Estimates for ideal, clean interfaces

Ir3Si4(100) [Pnma]/CaHBr(001) [P4/nmm] stack by estimated r2SCAN+rVV10 (remark: this method failed a lab check: work of separation) -> ideal work of separation 0.3 J/m^2
Ca3BN3(110) [P4/mmm]/MgGeN2(010) [Pna2_1] stack by estimated r2SCAN+rVV10 -> ideal work of separation 1.5 J/m^2
VB2(10-11) [P6/mmm]/BaGeF6(01-12) [R-3m] stack by estimated r2SCAN+rVV10 (remark: this method failed a lab check: work of separation) -> ideal work of separation 0.7 J/m^2
Zr2InN(0001) [P6_3/mmc]/La(0001) [P6_3/mmc] stack by estimated r2SCAN+rVV10 -> ideal work of separation 2.5 J/m^2